a-Sr$_{0.64}$Si$_{0.29}$Sc$_{0.07}$O$_{1.32}$
functional: an ML model of a learned potential
density: 3.96 g/cm^3

amorphous Si76La19Y5 oxide
functional: an ML model of a learned potential
density: 3.15 g/cm^3

amorphous As68Ta32 oxide
functional: an ML model of a learned potential
density: 4.72 g/cm^3

amorphous Y39Al35Sb26 oxide
functional: an ML model of a learned potential
density: 4.40 g/cm^3

a-Si$_{0.69}$Sc$_{0.31}$O$_{1.84}$
functional: an ML model of a learned potential
density: 2.58 g/cm^3

a-Si$_{0.79}$Sc$_{0.18}$Ta$_{0.03}$O$_{x}$
functional: an ML model of a learned potential
density: 2.54 g/cm^3

amorphous Ti53Ta24Se23 oxide
functional: an ML model of a learned potential
density: 4.81 g/cm^3

amorphous Si91Sc9 oxynitride with 22% N
functional: an ML model of a learned potential
density: 2.53 g/cm^3

a-Si$_{0.96}$Y$_{0.04}$O$_{x}$
functional: an ML model of a learned potential
density: 2.28 g/cm^3

a-Se$_{0.47}$As$_{0.37}$Te$_{0.1}$S$_{0.06}$
functional: an ML model of a learned potential
density: 4.32 g/cm^3

a-Y$_{0.54}$Si$_{0.37}$Ta$_{0.09}$O$_{1.78}$
functional: an ML model of a learned potential
density: 4.56 g/cm^3

amorphous Rh72Al28 oxynitride with 20% N
functional: an ML model of a learned potential
density: 4.34 g/cm^3